ML estimates (not calculations).

When Ca₂Zn₃Ti [R-3m, rhombohedral] is calculated with ML-DFT-r2SCAN, the plasmonic quality factor −ε1/ε2 at 633 nm is 0.46.